- a-Al₀.₄₉Hf₀.₂₉Si₀.₂₂O₀.₇N₀.₇: ML-r2SCAN+rVV10 (remark: a learned potential made the glass) ΔE_f -2.30 eV/atom
- Cs₄GeSiS₆ [Cm]: ML-r2SCAN+rVV10 m_e* 1.91 m_e
- β-Ga2O3/β-Al0.5In0.5GaO3 on β-In0.25Ga1.75O3(010): an ML model of a dielectric-dependent hybrid + SOC (remark: this method failed a lab check) valence band discontinuity ΔE_v (positive if higher in β-Ga₂O₃) -0.16 eV
- Ca(001) on Mg-ended KMgF3(001) (cubic perovskite structure): ML-r2SCAN+rVV10 (remark: this method failed a lab check) interfacial cleavage energy 0.53 J/m2
- BiMg₂O₄ [Pmna]: ML-r2SCAN predicted band gap 0.27 eV
- SrTiTeO₅ [C2/c]: ML-HSE06 predicted band gap 3.41 eV
- Ni₈CuSi₂ [Immm]: ML-r2SCAN shear elastic modulus 81 GPa
- Pt₂PbBi [P6̄m2]: ML-r2SCAN+rVV10 predicted band gap 0.00 eV
- LiYO₂ [R3̄m]: ML-HSE06 enthalpy of formation -2.95 eV/atom
- a-C₈₀H₂₀ (2.910 g/cc): ML-r2SCAN+rVV10 (remark: a learned potential made the glass) ΔE_f 0.47 eV/atom
- Cs₂Mg₄Cr₃TeSe₇ [Cm]: ML-HSE06 predicted band gap 1.15 eV
- Zn₃Co₆Pd₂Pt₆Rh [P4/mmm]: ML-r2SCAN shear elastic modulus 81 GPa
- Ba₂Pb₃O₈ [C2/m], neutral vacancy on the Ba sublattice (V_Ba), Ba-rich limit: ML-r2SCAN+U formation enthalpy 10.18 eV
- bilayer NaNbF6: ML-r2SCAN+rVV10 (remark: this method failed a lab check) reversible work of separation per unit interface area 0.270 J/m2
- (102) Sr₉Mg₃Po₆Se₄S₂ surface [P2₁/m]: ML-r2SCAN surface energy per unit area 0.39 J/m2
- monolayer InSe on Zn(0001): ML-r2SCAN+rVV10 unrelaxed work of separation W_sep 0.35 J/m2
- ThCrSb₃ [Pbcm]: ML-r2SCAN shear elastic modulus 40.6 GPa
- RbK₃F₄ [Cmmm]: ML-r2SCAN bulk elastic modulus 32.2 GPa
- In0.125Al0.875As0.8125Sb0.1875/Ge on GaAs(001): ML-HSE06 + SOC (remark: this method failed a lab check) valence band discontinuity ΔE_v (positive if higher in In₀.₁₂₅Al₀.₈₇₅As₀.₈₁₂₅Sb₀.₁₈₇₅) -0.72 eV
- Tb4Ti3O12 [P-1], temperature: 300: ML-r2SCAN average LTC at 300 K excluding isotope scattering, from r2SCAN Boltzmann transport calculations 4.1 W m-1 K-1
- Zn₂GaTe₃O₈ [R3̄]: ML-r2SCAN+U shear elastic modulus 26.1 GPa
- amorphous Si46Ti45Sc9 oxynitride with 30% N: ML-r2SCAN (remark: a learned potential made the glass) formation energy E_f -2.38 eV/atom
- NaGdGe₂₈Te₆Se₂₄ [P1], Al substitutional on Ge (Al_Ge): ML-HSE06 (remark: further charges may be stable) acceptor ionization energy (0/-1) 0.61 eV
- film of Mo (100) on AlAs (110): ML-r2SCAN+rVV10 with HSE06 band edges (remark: this method failed a lab check) barrier height Φ_Bn 0.90 eV